Surrogate-model predictions (not calculations).

With ML-DFT (PBEsol), we obtain for Ti$_{3}$GaGeRu$_{2}$Se$_{9}$ (space group P1) a bulk modulus B$_{0}$ of 69 GPa.

With an ML model of the study of a defect (r²SCAN+rVV10, against HSE06's band edges), we obtain for an interstitial H atom ($\mathrm{H_{i}}$) in As$_{2}$TeS$_{2}$ (space group P2$_{1}$/c) (remark: further charges may be stable) a defect formation energy at mid-gap under the most favorable growth conditions of 1.23 eV.

With an ML model of a learned potential, we obtain for amorphous Sr–Ga–O–N (26 at.% Sr, 22.1 at.% Ga, 37.4 at.% O and 14.5 at.% N) a dens. of 4.38 g cm⁻³.

With ML-r2SCAN meta-GGA, we obtain for Ni$_{5}$ZrSi (space group P4/mmm) a predicted electronic band gap of 0.00 eV.

With ML-r²SCAN+rVV10 with HSE06 band edges, we obtain for C(0001) (P6$_{3}$/mmc) on top of ScPdSb(110) (F-43m) (remark: this method failed a lab check) an electron Schottky barrier of 0.55 eV.

With ML-r2SCAN meta-GGA, we obtain for Y5Ga3Al (space group P63/mcm) a predicted electronic band gap of 0.00 eV.

Calculations on Sc15In16GaO48 (space group R3) with ML-HSE06 hybrid DFT yield a predicted electronic band gap of 4.75 eV.

Calculations on the neutral N vacancy (VN) in Ca$_{3}$CN$_{2}$ (space group C2/m) (N-rich) with ML-r2SCAN meta-GGA yield a ΔE$_{f}$ of 2.37 eV.

Calculations on Zn$_{5}$AgCu$_{4}$ (space group P4/mmm) with ML-r2SCAN meta-GGA yield a shear modulus of 36.5 GPa.

With ML-r2SCAN meta-GGA, we obtain for the (1-10) surface of RbAg15Ga16Se24O8 (space group P1) a specific surface energy of 0.40 J m-2.

With ML-r²SCAN+rVV10, we obtain for Sn$_{4}$Se$_{3}$Te (space group Pmn2$_{1}$) a ΔH$_{f}$ of -0.38 eV per atom.

Calculations on Al(100) (Fm-3m) grown on YFeO$_{3}$(110) (Pnma) with ML-r²SCAN+rVV10 (remark: this method failed a lab check) yield a work of separation W$_{sep}$ of 1.89 J m-2.

Calculations on a-ZrO$_{2}$ with a Hf$_{3}$W overlayer with ML-r2SCAN meta-GGA (remark: a learned potential made the glass; this method failed a lab check) yield an effective work function of 3.69 eV.

Calculations on a F-on-O substitution (FO) in Ti$_{3}$Zr$_{2}$Pb$_{5}$O$_{15}$ (space group Cmm2) (in the growth that favours it most) with ML-r²SCAN with HSE06 band edges (remark: further charges may be stable) yield a midgap formation energy of -0.05 eV.

Calculations on LaYTl2Te2S2 (space group R3m) with ML-r²SCAN+rVV10 yield an effective mass of a hole (m*$_{h}$) of 0.36 m₀.

Calculations on KTa0.5Sb0.5O3/Ba0.5Pb0.5SnO3 on SrSnO3(001) with an ML model of a dielectric-dependent hybrid + SOC (remark: this method failed a lab check) yield a CBM of the second layer relative to the first layer of -1.21 eV.